formula	space group	case	method	VBM depth below vacuum [eV]
CaPTe3	P21/c	(10-1) surface	ML-DFT-r2SCAN	5.34